Neural-network predictions for materials that may not exist (not simulated directly)

Formula; Space group; Case; Method; Remark; Result
lithium oxide (111) covered by osmium(0001); -; -; ML-r2SCAN+rVV10; this method failed a lab check; work of separation 0.68 J/m²
cubic intermetallic PdGa; Pm-3m, cubic; (110) facet; ML-RPBE; -; adsorption energy of H by RPBE 0.14 eV
trigonal Cs3Lu3In4Sb2Au6; P312, trigonal; -; ML-r2SCAN; -; bulk modulus 31.7 GPa
fcc ruthenium; -; gallium dissolved at low concentration; ML-r2SCAN; -; heat of solution from its element -0.33 eV
Yb2Tl; Pnma; (111) surface; ML-RPBE; -; adsorption energy of N by RPBE -1.43 eV
monoclinic LaTm3Ag6SeS8; P2_1/m, monoclinic; (10-1) facet, from the bulk band edges; ML-r2SCAN; 4f levels left out; ionization potential 5.26 eV
non-crystalline Mo76B17C7; -; -; ML-r2SCAN; a learned potential made the glass; formation energy 0.13 eV/atom
In0.5Al0.5As0.8125Sb0.1875/Al0.25Ga0.75As0.25P0.75 on AlP(001); -; -; ML-HSE06 + SOC; this method failed a lab check; hole barrier from the first layer into the second 0.89 eV
Sc0.8B0.2S1.5 on top of Ga2AsP; -; -; ML-r2SCAN with hybrid band edges; "a learned potential made the glass; this method failed a lab check"; electron barrier 0.78 eV
cubic Ba6RuPo2; Fm-3m, cubic; -; ML-r2SCAN+rVV10; -; formation energy -0.67 eV per atom
non-crystalline Al72Mg23Cr5; -; -; ML-r2SCAN; a learned potential made the glass; density 2.96 g/cm³
monolayer platinum disulfide supported on palladium ditelluride; -; -; ML-r2SCAN+rVV10; -; unrelaxed work of separation 0.27 J/m²